# ML estimates for materials that may not exist (not first-principles results)

Task: estimate the ML-r2SCAN+rVV10 result for CH₈CuN₂O₅V₂ (space group C2/c).
Answer: formation energy -1.07 eV per atom

Task: estimate the ML-r2SCAN+rVV10 result for CuCeCsO₃ (space group Cmcm).
Answer: estimated E_gap 1.42 eV